Estimates, from a fitted model

ML-estimated v_T [mm/μs]:
V0.85Cu0.15, 3.1
YAgGe, 2.8
Ba0.35K0.65Fe2As2, 2.4
BeSiAsP (Cc), 4.4
Sr3Sc4Cu3O12, 3.8
V3O4, 4.1
Pd7Rh, 2.1
Ba0.42Ni4Sb9.9Sn2.1, 2.4
CdB1.26O0.74, 2.8
Sr2CdSb2, 2.0
CsNaSe3, 1.5
TiRuAs, 3.1
Zr3Si2Ge, 3.8
TiFe3PO7, 3.4
Ag2MgGeSe4, 1.6
ErNi0.65Co0.35P (F-43m), 2.9